Estimated by a model fitted to DFT

InSe(0001) (P6₃/mmc) on a rhombohedral CrI₃(0001) substrate by surrogate r2SCAN+rVV10 → work of separation 0.26 J/m2
body-centered tetragonal In(101) on a rhombohedral RbSmO₂(10-14) substrate by surrogate r2SCAN+rVV10 (remark: this method failed a lab check: work of separation) → work of separation 0.54 J/m2
trigonal SnSe₂(0001) on a tetragonal LuPO₄(100) substrate by surrogate r2SCAN+rVV10 → work of separation 0.26 J/m2
Al(111)/ζ-Fe2N-structured V₂C(110) by surrogate r2SCAN+rVV10 (remark: this method has passed no lab check, and failed one on pairs that react) → work of separation 3.86 J/m2
fcc Cu(110) on a 413 MAX phase AlTi₄N₃(0001) substrate by surrogate r2SCAN+rVV10 → work of separation 4.25 J/m2
monoclinic TaAs₂(20-1) on a cubic Ba₃SnO(111) substrate by surrogate r2SCAN+rVV10 → work of separation 1.95 J/m2
I4/m Zr5Te4(110) on P-3m1 Ta2C(10-10) by surrogate r2SCAN+rVV10 → work of separation 2.39 J/m2
cubic HfW₂(111) on a hexagonal Ta₄AlC₃(0001) substrate by surrogate r2SCAN+rVV10 → work of separation 6.42 J/m2
orthorhombic SrSi₆N₈(100) on a scheelite-type HfGeO₄(001) substrate by surrogate r2SCAN+rVV10 → work of separation 2.68 J/m2
trigonal TiSe₂(0001) on a tetragonal Ba₂PbO₄(112) substrate by surrogate r2SCAN+rVV10 (remark: this method failed a lab check: work of separation) → work of separation 0.37 J/m2
Pm-3m ScAl3(111) on P-3m1 Co2AlSi2(01-11) by surrogate r2SCAN+rVV10 → work of separation 2.6 J/m2
cubic BaTe(100) on a rhombohedral BaGeF₆(10-10) substrate by surrogate r2SCAN+rVV10 → work of separation 0.35 J/m2
Pnma GdAlO3(001) on P-43m Cu3NbS4(110) by surrogate r2SCAN+rVV10 → work of separation 1.28 J/m2
P63/mmc Ti2InN(0001) on C2/m CuAl(10-1) by surrogate r2SCAN+rVV10 → work of separation 3.78 J/m2
Cu(001) on Li2O(110) (antifluorite structure) by surrogate r2SCAN+rVV10 (remark: this method failed a lab check: a work of adhesion's change between two substrates) → work of separation 1.11 J/m2
CuAu(101)/Ca-terminated orthorhombic perovskite-structured CaTiO₃(010) by surrogate r2SCAN+rVV10 (remark: this method failed a lab check: a work of adhesion's change between two substrates) → work of separation 0.91 J/m2